Rough figures, taken from calculations and perturbed at random

4H-carborundum, beryllium replacing silicon complexed with arsenic replacing silicon / approximate HSE06 / transition level ε(0/−) measured down from the CBM 2.23 eV